Estimates, from a fitted model

# ML-estimated second-order elastic constant C12 [GPa]; ML-estimated coefficient of thermal expansion [10⁻⁶ K⁻¹]; ML-estimated room-temperature thermal conductivity [W/(m K)]; ML-estimated atomic volume [Å³/atom]; ML-estimated indentation hardness [GPa]
CrCoGa 109, 12, 12.1, 12.34, 5.4
Cu₀.₄Y₀.₆O₅.₇ 31.7, 18, 2.22, 15.04, 2.88
Ag0.95Rb0.05F 54, 23, 1.01, 15.38, 0.76
Co₁.₈₂₄Ni₁.₂₁₆Al₀.₈₈Ta₀.₀₈ 146, 12, 23.9, 11.61, 4.79
La₈N 26.1, 9, 8.2, 33.1, 1.03
Er₀.₀₂Mo₀.₉₈ 157, 5.4, 119, 15.69, 2.60
Cu₀.₉₂Pt₀.₀₈ 122, 15, 167, 12.05, 3.87
MnBrCu₂ 51, 18, 8.2, 17.78, 1.65
CaIF 17.7, 25, 2.33, 25.0, 1.35
Er₃TmNi₇B₆C₅ 136, 9, 17.6, 10.97, 8.7
NdSCl 43.5, 15, 1.55, 23.5, 2.03
Co5Si1.84Mo2.15As0.16 180, 10, 4.58, 11.98, 11.3
MgNd₂O₄ 89, 11, 3.12, 13.24, 8.3
CIr 181, 6.2, 53, 10.64, 16.7
Cs₂TeF₆ 12.2, 35, 0.68, 20.7, 1.07
Ca₂.₉₉Mg₀.₀₁Fe₁.₉₄Al₀.₀₆Si₃O₁₂ 89, 6.7, 7.3, 10.94, 13.1
Co₀.₁₈Ni₀.₈₂ 153, 13, 132, 10.92, 1.18
K2AgBiF6 33.8, 21, 0.67, 18.21, 1.36
Ge₀.₁₅Zr₀.₈₅C₀.₉₈₂ 119, 7.7, 17.0, 13.31, 15.0
Ba0.98Mn0.02O2H2 30.6, 17, 2.88, 12.84, 2.06
Na₀.₉₉Rb₀.₀₁Br 10.2, 42, 2.37, 27.0, 0.135
Cs₀.₉₆Eu₀.₀₄B₅.₆₇ 28.3, 8, 18.8, 11.85, 24.1
B₂Ru₂O₇ 127, 5.4, 14.7, 9.25, 18.0
RbMn₁₃ 36.5, 21, 3.87, 14.96, 4.85
Ba₀.₉₈Sr₀.₀₂O 48.5, 17, 1.76, 21.2, 3.09
Mn₂.₄₃Fe₀.₄₇Ca₀.₀₉₆Sr₀.₀₂₄Al₁.₉₈Si₃O₁₂ 110, 5.8, 4.27, 9.85, 13.8
CsAgSe₂Br₁₀ 9.3, 34, 0.340, 32.6, 0.73
Rb₃Ba₃AlTl₃F₁₅ 23.2, 26, 0.73, 19.04, 1.42
cubic Mn₀.₈Fe₀.₂ (Pm3̄n, No. 223) 80, 17, 8.4, 12.31, 6.3
Mo₃S₇ 53, 9, 40.7, 18.43, 5.00
holmium hexaboride 29.8, 6.1, 42.6, 9.71, 23.0